Estimated by a model fitted to DFT

Within surrogate DFT (r2SCAN), P_{i} diffusion in zircon-type HfSiO4 (q = +1) is found to have a migration barrier of 1.19 eV.
In on Si's site next to interstitial C in zinc-blende SiGe (space group F-43m) (an ordered alloy) was studied in estimated hybrid DFT (HSE06), where its binding energy (positive if they attract) (Fermi level at the valence band's top) equals 0.69 eV.
A vacancy of O next to interstitial Cr in monoclinic HfO2 (space group P21/c) was studied in ML-hybrid DFT (HSE06) (remark: shallow levels aren't counted), where its transition level above valence band (+1/0) equals 4.02 eV.
Within ML-hybrid DFT (HSE06), the Ga-Y pair (Ga_{i}–Y_{Ga}) in alpha-GaN is found to have a binding energy (positive if they attract) (Y_Ga(0) + Ga_i(+1) + 2 e⁻ → Y_Ga–Ga_i(-1)) of 0.54 eV.
Within surrogate hybrid DFT (HSE06), O-vacancy-assisted migration of O-site Cl in rutile TiO2 (q = +1) is found to have a migration barrier of 2.6 eV.
Within surrogate hybrid DFT (HSE06), the Y-Ba pair (Y_{Zr}–Ba_{Zr}) in monoclinic ZrO2 (remark: shallow levels aren't counted) is found to have a transition level above valence band (+1/0) of 0.48 eV.
Within ML-estimated DFT (r2SCAN), Cr migration by the interstitial mechanism in CaF2 (space group Fm-3m) (fluorite-type, charge +2) is found to have a migration barrier of 1.89 eV.
Within ML-hybrid DFT (HSE06), C on As's site next to W on Ga's site in zinc-blende GaAs (space group F-43m) (remark: shallow levels aren't counted) is found to have a transition level above valence band (+1/0) of 0.69 eV.
The Sc-F pair (Sc_{B}–F_{N}) in c-BN was studied in estimated hybrid DFT (HSE06), where its binding energy (positive if they attract) (Fermi level at the valence band's top) equals 1.26 eV.
Within ML-predicted hybrid DFT (HSE06), the Te-Te pair (Te_{Ge}–Te_{Ge}) in diamond-cubic Ge (space group Fd-3m, cubic) is found to have a binding energy (positive if they attract) (Te_Ge(+2) + Te_Ge(+2) + 2 e⁻ → Te_Ge–Te_Ge(+2)) of -0.13 eV.
The F-Mg pair (F_{i}–Mg_{Ga}) in CuAu-I ordered In0.5Ga0.5As (ordered alloy) was studied in ML-hybrid DFT (HSE06), where its binding energy (positive if they attract) (Mg_Ga(-1) + F_i(+1) → Mg_Ga–F_i(0)) equals 0.67 eV.
W migration by the interstitial mechanism in SiC (space group P63mc) (4H, charge +1) was studied in estimated DFT (r2SCAN), where its migration barrier equals 2.04 eV.
Within ML-estimated DFT (r2SCAN), F_{i} diffusion in cuprite Cu2O (q = +1) is found to have a migration barrier of 0.92 eV.
Within surrogate DFT (r2SCAN), Ca_{i} diffusion in bulk 2H-WS2 (q = +2) is found to have a migration barrier of 1.35 eV.
Sb on Ti's site next to interstitial N in tetragonal SrTiO3 (space group I4/mcm) was studied in ML-predicted hybrid DFT (HSE06), where its binding energy (positive if they attract) (Sb_Ti(+1) + N_i(0) → Sb_Ti–N_i(+1)) equals -0.11 eV.
Ca on Hf's site next to W on Zr's site in HfZrO4 (space group Pc) (an ordered alloy) was studied in ML-hybrid DFT (HSE06), where its binding energy (positive if they attract) (Ca_Hf(-2) + W_Zr(0) → Ca_Hf–W_Zr(-2)) equals 0.13 eV.